Neural-network predictions for materials that may not exist:

an ML model of a learned potential predicts that a-SrSiTaOx (Sr:Si:Ta = 48:39:13) has a ρ_mass of 4.30 g/cm³.

an ML model of a learned potential predicts that amorphous Se71Al19La10 oxide has a ρ_mass of 3.74 g/cm³.

an ML model of a learned potential gives a-Si-Ti-Ta-O-N (cation ratio Si:Ti:Ta = 94:4:2, N/(N+O) = 0.16) a ρ_mass of 2.51 g/cm³.

an ML model of a learned potential gives amorphous Si75Ta25 oxynitride with 10% N a ρ_mass of 3.55 g/cm³.

an ML model of a learned potential gives a-Si-Y-Al-O-N (cation ratio Si:Y:Al = 80:16:4, N/(N+O) = 0.08) a ρ_mass of 2.76 g/cm³.

an ML model of a learned potential gives a-Sb–Se–S (28 at.% Sb, 20 at.% Se and 52 at.% S) a ρ_mass of 4.04 g/cm³.

an ML model of a learned potential gives a-SiAlYOx (Si:Al:Y = 60:38:2) a ρ_mass of 2.43 g/cm³.

an ML model of a learned potential gives a-AlSiSrOx (Al:Si:Sr = 44:36:20) a ρ_mass of 2.97 g/cm³.

an ML model of a learned potential predicts that amorphous Sr61Si27Ta12 oxide has a ρ_mass of 4.52 g/cm³.

an ML model of a learned potential predicts that amorphous silicon strontium oxide (Sr/(Si+Sr) = 0.21) has a ρ_mass of 2.72 g/cm³.

an ML model of a learned potential predicts that a-Si-Mg-O-N (cation ratio Si:Mg = 88:12, N/(N+O) = 0.09) has a ρ_mass of 2.36 g/cm³.

an ML model of a learned potential predicts that a-Al-Si-Y-O-N (cation ratio Al:Si:Y = 51:44:5, N/(N+O) = 0.4) has a ρ_mass of 3.01 g/cm³.

an ML model of a learned potential gives a-SiLaAlOx (Si:La:Al = 56:33:11) a ρ_mass of 3.79 g/cm³.

an ML model of a learned potential gives a-Si–Sb–Se (7 at.% Si, 17 at.% Sb and 76 at.% Se) a ρ_mass of 4.46 g/cm³.

an ML model of a learned potential gives amorphous Al82Si15Y3 oxide a ρ_mass of 2.91 g/cm³.

an ML model of a learned potential gives a-Si–As–Sb–Te (7 at.% Si, 5 at.% As, 14 at.% Sb and 74 at.% Te) a ρ_mass of 5.59 g/cm³.